Rough figures, taken from calculations and perturbed at random

At the approximate HSE06 level, a complex of Mg substituting for Si and S in place of one O atom in low quartz (SiO2) (remark: the host may rearrange around Mg_Si(+1); a lower state of Mg_Si(+1) may be missing) shows a stabilization energy of the pair in Mg_Si(+1) + S_O(+1) → Mg_Si–S_O(+2) of 6.62 eV. At the approximate r2SCAN level, diffusing Mn interstitials with charge 0 in BN (P63/mmc) (hexagonal, unpaired electrons: 3) shows a hopping barrier for long-range diffusion (within the (0 0 1) plane) of 0.81 eV. At the approximate HSE06 level, the nearest-neighbour configuration of one Cl atom in place of a host O atom and a single H interstitial in α-Al2O3 shows a transition level above valence band (+2/0) of 5.2 eV. At the approximate HSE06 level, the +2 state of Zr_i in bixbyite Y2O3 (remark: If the spin changes on the way, to 2 unpaired electrons, the barrier in r2SCAN could be as low as 2.01 eV; If the spin changes on the way, to 2 unpaired electrons, the barrier in HSE06 could be as low as 1.94 eV) shows a hopping barrier for long-range diffusion (in all three dimensions) of 2.34 eV. At the approximate HSE06 level, a single N atom replacing O in the first coordination shell of one Si atom in place of a host Zr atom in monoclinic ZrO2 (remark: N_O–Si_Zr(+5) can rearrange into a lower defect; N_O–Si_Zr(+5) may not be converged; N_O–Si_Zr(+4) has rearranged away from the named sites) shows a +5/+4 level, VBM-referenced of 0.41 eV. According to approximate HSE06, the V_Ca defect in the first coordination shell of a vacant Ca site in CaF2 (Fm-3m) (remark: v_Ca–v_Ca(-4) may not be converged) has a binding energy when E_F lies at the conduction band's bottom of -2.54 eV. According to approximate HSE06, interstitial H in hafnon, HfSiO4 has a ε(+1/-1) above the valence band maximum of 5 eV. At the approximate HSE06 level, a vacant O site next to the Hf monovacancy in Hf0.5Zr0.5O2 in hafnia's polar orthorhombic form, with Hf and Zr in alternate (001) planes (remark: the host may rearrange around v_Hf–v_O(0); v_Hf can rearrange into a lower defect) shows an energy lowering upon pairing, v_Hf(-2) + v_O(+2) → v_Hf–v_O(0) of 2.04 eV. According to approximate HSE06, B on Ga's site next to Te on As's site in ZB GaAs has a pair binding energy for a Fermi level at mid-gap of 0.42 eV. At the approximate HSE06 level, Mg at a site normally held by Al next to Mg occupying one Al site in wurtzite AlN (P63mc) shows an energy gain upon Mg_Al(0) + Mg_Al(0) → Mg_Al–Mg_Al(0) of 0.18 eV. At the approximate HSE06 level, the Ta-on-Hf substitution as a nearest neighbour of Si on the Hf sublattice in polar orthorhombic HfO2 (remark: some electrons of Si_Hf–Ta_Hf(-6) may be the host's own; Si_Hf–Ta_Hf(-6) may not be converged; some electrons of Si_Hf–Ta_Hf(-7) may be the host's own; Si_Hf–Ta_Hf(-7) may not be converged; the host may rearrange around Si_Hf–Ta_Hf(-6)) shows a transition level above valence band (-6/-7) of 5.03 eV. According to approximate HSE06, N replacing an O atom beside Ca substituting for Ga in β-Ga2O3 (C2/m) has a binding energy (positive if they attract) (Ca_Ga(-1) + N_O(+4) → Ca_Ga–N_O(+3)) of 1.44 eV. At the approximate r2SCAN level, interstitial Fe atoms carrying total charge +2 in 4H-SiC (remark: At the highest saddle the closed shell isn't the lowest electronic state; If the spin changes on the way, to 4 unpaired electrons, the barrier in r2SCAN could be as low as 2.48 eV; If the spin changes on the way, to 4 unpaired electrons, the barrier in HSE06 could be as low as 2.27 eV; If the spin changes on the way, to 2 unpaired electrons, the barrier in r2SCAN in the smaller cell could be as low as 2.63 eV) shows a rate-limiting migration barrier (within the (0 0 1) plane) of 3.44 eV. According to approximate HSE06, one Sn atom in place of a host C atom and O substituting for C on neighbouring sites in diamond has a pair binding energy (O_C(-2) + Sn_C(0) → O_C–Sn_C(-2)) of 5.39 eV. According to approximate HSE06, Al at a site normally held by Si and one Al atom in place of a host Si atom side by side in zircon-type ZrSiO4 has a binding energy of the complex formed via Al_Si(-1) + Al_Si(-1) → Al_Si–Al_Si(-2) of -0.38 eV. At the approximate HSE06 level, a nearest-neighbor pair of a vacant Mo site and Ta replacing a Mo atom in bulk 2H-MoS2 shows a binding energy of the pair in charge state -2 of 0.12 eV. According to approximate HSE06, As in place of one B atom in zinc-blende BAs has an energy of the +1/0 transition above the valence band top of 1.38 eV. At the approximate HSE06 level, a nearest-neighbor pair of a missing Ga atom and Sn at an In site in crystalline InGaZnO4, with Ga and Zn ordered in rows (remark: the host may rearrange around v_Ga(0); v_Ga can rearrange into a lower defect) shows a binding energy (positive if they attract) (between neutral defects) of 1.27 eV. At the approximate HSE06 level, the N_P-V_In complex in zinc-blende InP (remark: N_P–v_In can rearrange into a lower defect; v_In can rearrange into a lower defect) shows a reaction energy gain for N_P(0) + v_In(-2) → N_P–v_In(-2) of -0.27 eV. At the approximate HSE06 level, the nearest-neighbour configuration of one O atom in place of a host S atom and N on the S sublattice in bulk 2H-WS2 (remark: N_S–O_S(0) has its parts in two layers) shows a charge-neutral pair binding energy of 0.84 eV. At the approximate HSE06 level, interstitial Ta atoms in the 0 charge state in SiGe (F-43m) (ordered zinc-blende, unpaired electrons: 1) (remark: If the spin changes on the way, to 3 unpaired electrons, the barrier in r2SCAN could be as low as 2.05 eV; If the spin changes on the way, to 3 unpaired electrons, the barrier in HSE06 could be as low as 2.01 eV) shows an activation energy for migration (in all three dimensions) of 2.35 eV. At the approximate HSE06 level, the Cd_Ga-In_Ga complex in wurtzite GaN (P63mc) shows a neutral complex dissociation energy of 0.24 eV. At the approximate HSE06 level, the B_Si-Zn_Si pair in silicon (remark: at or just beyond a band edge in HSE06) shows a transition level above valence band (-2/-3) of 1.57 eV. According to approximate r2SCAN, Li_Cd–V_Cd pair carrying total charge -3 in CdTe (zinc-blende) (remark: The guest and the vacancy have formal charges of one sign, so they may repel, and be kept together only by the definition) has a migration barrier (in all three dimensions) of 1.18 eV. At the approximate r2SCAN level, Mg_int with charge +2 in germanium shows a migration barrier (in all three dimensions) of 1.2 eV. At the approximate HSE06 level, Si replacing a Ga atom next to Te substituting for P in 3C-GaP shows a binding energy in the neutral charge state of 1.58 eV. According to approximate HSE06, a vacancy of O next to interstitial H in hexagonal GeO2 has a complex binding energy, v_O(0) + H_i(+1) → v_O–H_i(+1) of 0.89 eV. According to approximate HSE06, a complex of the Ge_La substitutional defect and the La monovacancy at nearest-neighbour separation in hexagonal La2O3 (remark: the host may rearrange around Ge_La–v_La(0); Ge_La–v_La can rearrange into a lower defect) has a position of the 0/-2 level above the VBM of 1.17 eV. At the approximate HSE06 level, Cl on Te's site next to a vacancy of Te in ZnTe (F-43m) (remark: the host may rearrange around Cl_Te–v_Te(+1); v_Te can rearrange into a lower defect) shows a binding energy of the complex formed via Cl_Te(+1) + v_Te(0) → Cl_Te–v_Te(+1) of 0.49 eV. According to approximate HSE06, a nearest-neighbor pair of a missing O atom and Zr on the Sc site in bixbyite Sc2O3 has a binding energy (positive if they attract) (Zr_Sc(+1) + v_O(+2) → Zr_Sc–v_O(+3)) of -0.72 eV. According to approximate HSE06, a vacancy on the Zn sublattice next to the Zn monovacancy in zinc-blende ZnS (remark: v_Zn–v_Zn(+1) can rearrange into a lower defect; the host may rearrange around v_Zn–v_Zn(+1); v_Zn–v_Zn can rearrange into a lower defect; the host may rearrange around v_Zn(+1)) has an energy gain upon v_Zn(0) + v_Zn(+1) → v_Zn–v_Zn(+1) of 1.3 eV.